Zr5Si3 on β-Ga2O3(001) by ML-r2SCAN meta-GGA -> specific interfacial energy -2.0 J/m^2
W on 4H-SiC(0001) by ML-r2SCAN meta-GGA -> specific interfacial energy 2.5 J/m^2
ZrPt3 deposited on Ga2AsP(110) by ML-r2SCAN meta-GGA -> specific interfacial energy 0.9 J/m^2
Ti5Sn3 on InAs(001) by ML-r2SCAN meta-GGA -> specific interfacial energy -0.1 J/m^2
Ru2B3 deposited on AlN(000-1) by ML-r2SCAN meta-GGA -> specific interfacial energy 2.0 J/m^2
ZrRuSi deposited on InAs(100) by ML-r2SCAN meta-GGA -> specific interfacial energy 0.6 J/m^2
LaB6 deposited on InAlAs2(110) by ML-r2SCAN meta-GGA -> specific interfacial energy 1.2 J/m^2
Pd3Pb deposited on InGaP2(110) by ML-r2SCAN meta-GGA -> specific interfacial energy 0.1 J/m^2
YRh deposited on diamond(100) by ML-r2SCAN meta-GGA -> specific interfacial energy 3.3 J/m^2
Er5Ga3 deposited on AlN(0001) by ML-r2SCAN meta-GGA -> specific interfacial energy 1.2 J/m^2
TaIr3 deposited on AlN(10-10) by ML-r2SCAN meta-GGA -> specific interfacial energy 2.9 J/m^2
Pt2Si on β-Ga2O3(-201) by ML-r2SCAN meta-GGA -> specific interfacial energy 0.3 J/m^2
Nb3In on 6H-SiC(0001) by ML-r2SCAN meta-GGA -> specific interfacial energy 1.3 J/m^2
TiCr2 deposited on O-terminated diamond(111) by ML-r2SCAN meta-GGA -> specific interfacial energy -5.6 J/m^2
Sc5Si3 deposited on Si(110), with interfacial Er by ML-r2SCAN meta-GGA -> specific interfacial energy 0.2 J/m^2
V3Rh deposited on 4H-SiC(0001) by ML-r2SCAN meta-GGA -> specific interfacial energy 1.7 J/m^2